Estimated by a model fitted to DFT

monoclinic ZrO2, interstitial chlorine beside niobium replacing a zirconium atom; ML-estimated HSE06 (remark: shallow levels aren't counted); 0/-1 charge-state transition energy above the VBM 3.93 eV
4H-SiC (space group P63mc), nearest-neighbor pair of Pt at a Si site and Cl in place of one C atom; ML-estimated HSE06 (remark: shallow levels aren't counted); transition level above valence band (0/-1) 2.33 eV
rutile TiO2, N substituting for O paired with Zn occupying one Ti site at nearest-neighbour distance; ML-predicted HSE06 (remark: shallow levels aren't counted); ε(+5/+3) above the valence band maximum 0.78 eV
quartz-type GeO2, Hf on Ge's site next to Sr on Ge's site; estimated HSE06 (remark: shallow levels aren't counted); +1/0 thermodynamic level (from VBM) 0.97 eV
hexagonal La2O3, interstitial H atom next to a single Mo atom replacing La; estimated HSE06 (remark: shallow levels aren't counted); position of the +4/+3 level above the VBM 2.22 eV
hafnon, HfSiO4, Sr on Si's site next to Zr on Si's site; ML-predicted HSE06 (remark: shallow levels aren't counted); ε(+2/+1) − E_V 0.66 eV
α-Al2O3, In occupying one Al site with one C atom in place of a host O atom as its nearest neighbour; surrogate HSE06 (remark: shallow levels aren't counted); ε(-1/-2) − E_V 5.1 eV
monoclinic Ga2O3, Ni on the Ga sublattice immediately neighbouring Li at an interstitial site; estimated HSE06 (remark: shallow levels aren't counted); +1/0 thermodynamic level (from VBM) 1 eV
monoclinic HfO2 (space group P21/c), Li substituting for Hf next to Ca occupying one Hf site; surrogate HSE06 (remark: shallow levels aren't counted); (0/-1) level measured from the valence band maximum 1.04 eV
h-BN (space group P63/mmc), Nb_B substitution next to the N vacancy; estimated HSE06 (remark: shallow levels aren't counted); thermodynamic +2/+1 level above the valence band 1.02 eV
wurtzite AlN (space group P63mc), single Mn atom replacing Al as a nearest neighbour of the B-on-Al substitution; ML-estimated HSE06 (remark: shallow levels aren't counted); ε(+2/+1) − E_V 0.84 eV
Si2N2O (space group Cmc21), Ca substituting for Si next to In occupying one Si site; ML-estimated HSE06 (remark: shallow levels aren't counted); transition level above valence band (-2/-3) 3.29 eV
diamond, In-on-C substitution and a single Sn atom replacing C on neighbouring sites; surrogate HSE06 (remark: shallow levels aren't counted); location of ε(0/-1) above the valence band edge 3.46 eV
fluorite CaF2, B on Ca's site next to S on F's site; ML-predicted HSE06 (remark: shallow levels aren't counted); energy of the +4/+2 transition above the valence band top 2.3 eV
bixbyite In2O3, Ag_In-Cr_i pair; ML-HSE06 (remark: shallow levels aren't counted); ε(+2/+1) referenced to the valence band edge 0.66 eV
molybdenite (MoS2) (space group P63/mmc), one Mn atom in an interstitial position directly beside the Ga-on-Mo substitution; ML-estimated HSE06 (remark: shallow levels aren't counted); ε(0/-1) − E_V 0.68 eV